Properties predicted by machine learning for real and hypothetical materials

(Al<sub>2</sub>O<sub>3</sub>)<sub>0.286</sub>(SiO<sub>2</sub>)<sub>0.571</sub>(La<sub>2</sub>O<sub>3</sub>)<sub>0.107</sub>(Sc<sub>2</sub>O<sub>3</sub>)<sub>0.036</sub> glass was studied in an ML model of a learned potential, where its mass density ρ<sub>m</sub> equals 3.25 g/cm³. Within an ML model of a learned potential, Si<sub>0.52</sub>Mg<sub>0.48</sub>O<sub>0.96</sub>N<sub>0.37</sub> glass is found to have a mass density ρ<sub>m</sub> of 2.76 g/cm³. Within an ML model of a learned potential, amorphous Si71La29 oxynitride with 35% N is found to have a mass density ρ<sub>m</sub> of 3.96 g/cm³. Within an ML model of a learned potential, amorphous As41Se17S42 is found to have a mass density ρ<sub>m</sub> of 3.37 g/cm³. Si<sub>13</sub>Se<sub>71</sub>S<sub>16</sub> glass (at.%) was studied in an ML model of a learned potential, where its mass density ρ<sub>m</sub> equals 3.37 g/cm³. Ta<sub>0.59</sub>Y<sub>0.41</sub>O<sub>1.3</sub>N<sub>0.53</sub> glass was studied in an ML model of a learned potential, where its mass density ρ<sub>m</sub> equals 6.09 g/cm³. (SiO<sub>2</sub>)<sub>0.694</sub>(Al<sub>2</sub>O<sub>3</sub>)<sub>0.176</sub>(MgO)<sub>0.129</sub> glass was studied in an ML model of a learned potential, where its mass density ρ<sub>m</sub> equals 2.41 g/cm³. amorphous Al51Si34Mg11Sr4 oxide was studied in an ML model of a learned potential, where its mass density ρ<sub>m</sub> equals 2.72 g/cm³.